amorphous Al74Si26 oxynitride with 32% N; ML-DFT-r2SCAN (remark: a learned potential made the glass); per-atom formation energy -2.4 eV/atom
amorphous Se45S55; ML-r2SCAN+D3 (remark: a learned potential made the glass); per-atom formation energy 0.1 eV/atom
amorphous 46.9SrO·28.6MgO·22.4SiO2·2Y2O3; ML-DFT-r2SCAN (remark: a learned potential made the glass); per-atom formation energy -3.1 eV/atom
amorphous 59.9SiO2·16.6Al2O3·10.8Y2O3·12.7TiO2; ML-DFT-r2SCAN (remark: a learned potential made the glass); per-atom formation energy -3.1 eV/atom
amorphous Sb61Y26Sc13 oxynitride with 36% N; ML-DFT-r2SCAN (remark: a learned potential made the glass); per-atom formation energy -1.8 eV/atom
amorphous As23Ga7Ge7S63; ML-r2SCAN+D3 (remark: a learned potential made the glass); per-atom formation energy -0.2 eV/atom
amorphous 77.7SiO2·14.3Al2O3·8TiO2; ML-DFT-r2SCAN (remark: a learned potential made the glass); per-atom formation energy -3.0 eV/atom
amorphous As34S15Si14Te32Se5; ML-r2SCAN+D3 (remark: a learned potential made the glass); per-atom formation energy -0.1 eV/atom
amorphous Al0.38Si0.24Y0.2Mg0.18O1.113N0.278; ML-DFT-r2SCAN (remark: a learned potential made the glass); per-atom formation energy -2.8 eV/atom
amorphous La46Sc31Si23 oxide; ML-DFT-r2SCAN (remark: a learned potential made the glass); per-atom formation energy -3.5 eV/atom
amorphous Si0.74Sc0.2Ta0.06O1.241N0.459; ML-DFT-r2SCAN (remark: a learned potential made the glass); per-atom formation energy -2.5 eV/atom
amorphous Ge46Ga7Se37S10; ML-r2SCAN+D3 (remark: a learned potential made the glass); per-atom formation energy -0.2 eV/atom